crystal; symmetry; system; method; remark; result
rhombohedral Bi2Te3(0001) contacted by face-centered cubic Ag(100); -; -; ML-r2SCAN+rVV10 with HSE06 band edges; this method failed a lab check; Schottky barrier height for electrons -0.8 eV
La4PtSeTe2(01-15) surface; R-3m; -; ML-DFT (r2SCAN); -; surface energy σ 0.7 J m-2
non-crystalline Ta0.69Hf0.31O2.34; -; -; ML-DFT (r2SCAN); a learned potential made the glass; low-frequency dielectric constant 18
non-crystalline hafnium zirconium aluminum oxynitride (Hf0.48Zr0.31Al0.21O0.851N0.696); -; -; ML-r2SCAN+rVV10; a learned potential made the glass; energy of formation from the elements -2.7 eV per atom
monolayer MoSi2N4 on TiSe2; -; -; ML-r2SCAN+rVV10; -; unrelaxed separation energy per unit area 0.3 J m-2
TlYBeF6; P21/m; -; ML-hybrid DFT (HSE06); -; estimated Eg 6.7 eV
Mg2Ni3O8(01-15) surface; R-3m; from the bulk band edges; ML-hybrid DFT (HSE06); -; ionisation energy 7.9 eV
Ca2YbHoF10; Immm; Ca_Yb + Yb_Ca antisite pair, charge: 0; ML-r2SCAN+U; -; total energy change on exchanging the positions of two nearby atoms 0.9 eV
Sc3IrC4; C2/m; (20-1) surface; ML-DFT (r2SCAN); -; workfunction 3.5 eV
Mn2Be3Zn9S8O6; P-1; -; ML-DFT (r2SCAN); -; ε(0) 10
ZrNbMoS5; Cmcm; -; ML-hybrid DFT (HSE06); -; estimated Eg 0.1 eV
SeIr2CuGe; Pc; -; ML-DFT (r2SCAN); -; estimated Eg 0.0 eV
LiAgAu2Ti2O6; C2; O diffusion via vacancies, ion charge: -2, path: the easiest; ML-r2SCAN on a learned potential's paths; -; diffusion energy barrier 1.2 eV
TiS2(210) surface; Pnma; -; ML-RPBE; -; RPBE ΔE_ads(*H) 0.0 eV
Y6US12; R-3; Ta(U) center; ML-r2SCAN with HSE06 band edges; further charges may be stable; ε(0/-1) − Ev 0.6 eV
Ni3Al2(001) surface; Pnma; -; ML-RPBE; -; RPBE ΔE_ads(*O) -0.4 eV